1. MnPd5Si in P4/mmm, (103) surface: ML-r2SCAN surface energy 1.61 J/m²
2. Y2Au3Ge in Pmm2, (102) surface: ML-r2SCAN surface energy 1.05 J/m²